Surrogate-model predictions

crystal	theory	remark	ideal work of separation [J m⁻²]
Ni(111) on CeO2(110) (fluorite structure)	ML-estimated r2SCAN+rVV10	this method failed a lab check: a work of adhesion's change between two substrates	1.65
YB-terminated aluminium diboride-type YB₂(112̄1)/Y(0001) interface	ML-estimated r2SCAN+rVV10	this method has passed no lab check, and failed one on pairs that react	2.79
tetragonal YSi₂(001) on an orthorhombic Ti₆Ge₅(010) substrate	ML-estimated r2SCAN+rVV10	-	2.68
rhombohedral BiFeO₃(112̄0) on a perovskite YScO₃(001) substrate	ML-estimated r2SCAN+rVV10	-	3.05
trigonal Sb₂Te(0001) on a WC-type MoP(0001) substrate	ML-estimated r2SCAN+rVV10	-	2.2
bcc W(110) on a trigonal SnSe₂(0001) substrate	ML-estimated r2SCAN+rVV10	this method failed a lab check: work of separation	3.11
rhombohedral Zr₃O(101̄1) on a bcc Mo(110) substrate	ML-estimated r2SCAN+rVV10	-	3.64
cation-ordered rock-salt Li₃NbO₄(110) on a cubic SrF₂(110) substrate	ML-estimated r2SCAN+rVV10	-	0.9
tetragonal CoPt(101) on a B₂₇-TiB(001) substrate	ML-estimated r2SCAN+rVV10	-	4.12
Im-3m Cs(100) on P-4m2 InGaSb2(112) [zincblende (110)]	ML-estimated r2SCAN+rVV10	this method failed a lab check: work of separation	0.88
P213 RhSi(111) on R-3m Sb2Te2Se(0001)	ML-estimated r2SCAN+rVV10	this method failed a lab check: work of separation	1.2
D022 NbGa₃(101) on a C15 HfMo₂(100) substrate	ML-estimated r2SCAN+rVV10	-	4.06